# Output of a DFT surrogate for real and hypothetical materials (not calculations)

formula	space group	theory	predicted band gap [eV]
Hg4Te3S	I-42m	ML-DFT-r2SCAN	0.00
Pd<sub>2</sub>Bi<sub>11</sub>HgCa<sub>3</sub>	C2/m, no. 12	ML-r2SCAN+rVV10	0.00
calcium hexafluorophosphate	P-4m2, no. 115	ML-r2SCAN+rVV10	7.71
B<sub>3</sub>N<sub>3</sub>H<sub>2</sub>	Pmmn, no. 59	ML-r2SCAN+rVV10	4.70
ZnBa<sub>3</sub>N	C2/m, no. 12	ML-DFT-r2SCAN	0.00
NaAsF<sub>4</sub>	Pm, no. 6	ML-r2SCAN+rVV10	5.57
LaZn2Ru	Pnma	ML-DFT-r2SCAN	0.00
RhAgK<sub>2</sub>I<sub>6</sub>	P-3m1, no. 164	ML-TASK	1.36
MgCu6Zn5	C2/m	ML-DFT-r2SCAN	0.00
Co<sub>4</sub>Zr<sub>2</sub>SbAs<sub>3</sub>S<sub>6</sub>	P31m, no. 157	ML-DFT-r2SCAN	0.00
Ni<sub>8</sub>SiP<sub>2</sub>	Immm, no. 71	ML-DFT-r2SCAN	0.00
IrCaBa<sub>2</sub>	Immm, no. 71	ML-r2SCAN+rVV10	0.00
Zn<sub>6</sub>AlSc<sub>4</sub>N<sub>9</sub>	P2<sub>1</sub>, no. 4	ML-DFT-r2SCAN	2.21
GaCu<sub>4</sub>Sr<sub>2</sub>Ge<sub>3</sub>	P-4m2, no. 115	ML-DFT-r2SCAN	0.00
Ag2CdSiTe4	I-42m	ML-optB86b-vdW	0.25
La<sub>3</sub>Si<sub>3</sub>Sb<sub>2</sub>C<sub>3</sub>	Fmmm, no. 69	ML-DFT-r2SCAN	0.00